Machine-learning estimates, not calculations

{"compound": "Be(0001) (P63/mmc) on a SrCN2(01-12) (R-3m) substrate", "method": "ML-predicted r2SCAN+rVV10", "remark": "this method failed a lab check: work of separation", "work of separation [J/m²]": 0.8}
{"compound": "P6/mmm VB2(10-12) on Im-3m Li(110)", "method": "ML-predicted r2SCAN+rVV10", "work of separation [J/m²]": 2.7}
{"compound": "TiRu(100) (Pm-3m) on a RuO2(100) (P42/mnm) substrate", "method": "ML-predicted r2SCAN+rVV10", "work of separation [J/m²]": 5.7}
{"compound": "KYS2(10-14) (R-3m) on a TlBr(110) (Pm-3m) substrate", "method": "ML-predicted r2SCAN+rVV10", "work of separation [J/m²]": 0.5}
{"compound": "CrO2(101) (P42/mnm) on a Ca2SnO4(111) (Pbam) substrate", "method": "ML-predicted r2SCAN+rVV10", "remark": "this method failed a lab check: work of separation", "work of separation [J/m²]": 1.7}
{"compound": "Fd-3m LuIr2(110) on Pbcn V2C(110)", "method": "ML-predicted r2SCAN+rVV10", "work of separation [J/m²]": 6.2}
{"compound": "PrHg(111) (Pm-3m) on a MgO2H2(0001) (P-3m1) substrate", "method": "ML-predicted r2SCAN+rVV10", "remark": "this method failed a lab check: work of separation", "work of separation [J/m²]": 0.9}
{"compound": "NbAs(001) (I41md) on a Zr3AlN(021) (Cmcm) substrate", "method": "ML-predicted r2SCAN+rVV10", "work of separation [J/m²]": 4.2}
{"compound": "Fd-3m LaPt2(100) on P4/mmm FePt(100)", "method": "ML-predicted r2SCAN+rVV10", "work of separation [J/m²]": 3.2}
{"compound": "Ni2Si(001) (Pnma) on a Ca2Si(011) (Pnma) substrate", "method": "ML-predicted r2SCAN+rVV10", "remark": "this method failed a lab check: work of separation", "work of separation [J/m²]": 2.7}
{"compound": "WB(001) (I41/amd) on a BiFeO3(11-20) (R3c) substrate", "method": "ML-predicted r2SCAN+rVV10", "remark": "this method failed a lab check: work of separation", "work of separation [J/m²]": 2}
{"compound": "PtCoO2(0001) (R-3m) on a NbO(110) (Pm-3m) substrate", "method": "ML-predicted r2SCAN+rVV10", "work of separation [J/m²]": 4.7}
{"compound": "CoSi2(111) (Fm-3m) on an YMg(100) (Pm-3m) substrate", "method": "ML-predicted r2SCAN+rVV10", "work of separation [J/m²]": 3.3}
{"compound": "Cs2PtCl6(100) (Fm-3m) on a Lu2O3(100) (Ia-3) substrate", "method": "ML-predicted r2SCAN+rVV10", "work of separation [J/m²]": 0.9}
{"compound": "I41/a AgTcO4(001) on I4/mmm Sr2ZnN2(001)", "method": "ML-predicted r2SCAN+rVV10", "work of separation [J/m²]": 1.1}
{"compound": "NbSb2(20-1) (C2/m) on a HfRu(100) (Pm-3m) substrate", "method": "ML-predicted r2SCAN+rVV10", "work of separation [J/m²]": 3.1}
{"compound": "BaZnOS(011) (Cmcm) on a NaYS2(0001) (R-3m) substrate", "method": "ML-predicted r2SCAN+rVV10", "work of separation [J/m²]": 1.1}
{"compound": "P213 PdGa(110) on P21/c As2S3(010)", "method": "ML-predicted r2SCAN+rVV10", "remark": "this method failed a lab check: work of separation", "work of separation [J/m²]": 0.8}
{"compound": "Sr2TiO4(001) (I4/mmm) on a CdCN2(01-12) (R-3m) substrate", "method": "ML-predicted r2SCAN+rVV10", "work of separation [J/m²]": 0.6}
{"compound": "HfMo2(100) (Fd-3m) on a Pt(100) (Fm-3m) substrate", "method": "ML-predicted r2SCAN+rVV10", "work of separation [J/m²]": 6.1}
{"compound": "CaHCl(001) (P4/nmm) on a MgGeP2(001) (I-42d) substrate", "method": "ML-predicted r2SCAN+rVV10", "work of separation [J/m²]": 0.3}
{"compound": "Ni2Si(100) (Pnma) on a ScGe2(021) (Cmcm) substrate", "method": "ML-predicted r2SCAN+rVV10", "work of separation [J/m²]": 3.2}
{"compound": "Rh2S3(001) (Pbcn) on a BaF2(110) (Fm-3m) substrate", "method": "ML-predicted r2SCAN+rVV10", "work of separation [J/m²]": 0.6}
{"compound": "Pd3S(001) (Cmcm) on a C(111) (Fd-3m) substrate", "method": "ML-predicted r2SCAN+rVV10", "remark": "this method failed a lab check: work of separation", "work of separation [J/m²]": 3.3}
{"compound": "TaSb2(20-1) (C2/m) on a MoO2(101) (P42/mnm) substrate", "method": "ML-predicted r2SCAN+rVV10", "work of separation [J/m²]": 1.2}
{"compound": "Ca(111) bonded to Al-ended Nb2AlC(0001) (211 MAX structure)", "method": "ML-predicted r2SCAN+rVV10", "remark": "this method has passed no lab check, and failed one on pairs that react", "work of separation [J/m²]": 1.8}
{"compound": "Pbam Pb3O4(110) on Cmcm CaSO4(001)", "method": "ML-predicted r2SCAN+rVV10", "work of separation [J/m²]": 0.3}
{"compound": "Mn2Au(001) (I4/mmm) on a SrZnO2(101) (Pnma) substrate", "method": "ML-predicted r2SCAN+rVV10", "remark": "this method failed a lab check: work of separation", "work of separation [J/m²]": 2.1}
{"compound": "Al(001) on Ni2B(101) (CuAl2 structure)", "method": "ML-predicted r2SCAN+rVV10", "remark": "this method has passed no lab check, and failed one on pairs that react", "work of separation [J/m²]": 4}
{"compound": "P6/mmm YCu5(11-21) on P-6m2 WN(10-10)", "method": "ML-predicted r2SCAN+rVV10", "work of separation [J/m²]": 2.4}
{"compound": "TaN(11-20) (P-6m2) on an AlP(111)A (F-43m) substrate", "method": "ML-predicted r2SCAN+rVV10", "remark": "this method failed a lab check: work of separation", "work of separation [J/m²]": 2.2}
{"compound": "LaPd3(100) (Pm-3m) on an Al(100) (Fm-3m) substrate", "method": "ML-predicted r2SCAN+rVV10", "work of separation [J/m²]": 3.8}